Surrogate-model predictions

| Crystal | System | Method | Binding energy of the complex formed via F_i(+1) + N_i(0) → F_i–N_i(+1) [eV] |
|---|---|---|---|
| 4H-SiC | F_i-N_i pair | estimated HSE06 | 1.81 |